# ML estimates for real and hypothetical materials

When the CuPd(110)/Si-terminated La2SiO5(010) (X1 oxyorthosilicate structure) interface is calculated with ML-r²SCAN+rVV10 (remark: this method failed a lab check), the interfacial cleavage energy is 1.0 J/m^2.
We ran ML-r²SCAN on amorphous La52In25Zr23 oxide (remark: a learned potential made the glass) and found that its static dielectric constant is 23.
When Fm-3m Pd(100) on a P63/mmc BN(0001) substrate is calculated with ML-r²SCAN+rVV10 with HSE06 band edges (remark: this method failed a lab check), the n-type Schottky barrier height is 2.8 eV.
We ran ML-r²SCAN on a learned potential's paths on K migration by the vacancy mechanism in K3In(IO3)6 in P-1 (charge: 2, path: the easiest) and found that its E_mig is 1.0 eV.